Zn0.9375Mg0.0625S0.25Se0.625Te0.125/Al0.375Ga0.625P0.6875Sb0.3125 heterojunction on GaAs(001) by ML-HSE06+SOC (remark: this method failed a lab check) -> valence-band edge of the first layer above that of the second layer -0.87 eV
tetragonal Be4 O1 Te3 (space group #115), Be-site vacancy, at the allowed chemical potentials that minimize its formation energy by ML-r²SCAN with HSE06 band edges (remark: further charges may be stable) -> defect formation energy E^f for a mid-gap Fermi level 0.41 eV
trigonal Ca2 Fe3 Ni3 O18 Y4 (space group #156) by ML-r²SCAN+U -> ΔEf -2.41 eV/atom
monoclinic Al1 B3 Ga2 (space group #11) by ML-DFT (r2SCAN) -> predicted E_gap 0.00 eV
Si(111) with a HfNi2Si2 overlayer by ML-r²SCAN with HSE06 band edges (remark: this method failed a lab check) -> n-type Schottky barrier height 0.52 eV
trigonal Co12 I8 Mn1 Si2 Sn1 (space group #156) by ML-DFT (r2SCAN) -> shear elastic modulus 13.2 GPa
As(0001) contact to ML BiOBr by ML-r²SCAN+rVV10 with HSE06 band edges (remark: this method failed a lab check) -> n-type Schottky barrier height -0.14 eV
SrNiF6 (space group R-3m), (0001) surface, from the bulk band edges by ML-r²SCAN+U -> ionisation energy 9.86 eV